Predictions of a model fitted to DFT for possibly hypothetical materials:

Q: What does ML-r²SCAN+rVV10 shifted to the HSE06 gap give for PdC10N2H10F6 in P-1?
A: The energy at which direct absorption first reaches 1 per micrometre is 4.58 eV.

Q: What does ML-r²SCAN shifted to the HSE06 gap give for Dy2OTe2 in Pnma?
A: The energy at which direct absorption first reaches 1 per micrometre is 1.92 eV.